Estimated by a model fitted to DFT

polar orthorhombic hafnium(IV) oxide in Pca2_1, Ti_Hf-B_Hf pair by ML-estimated hybrid DFT (HSE06) → binding energy (positive if they attract) (B_Hf(0) + Ti_Hf(0) → B_Hf–Ti_Hf(0)) 0.38 eV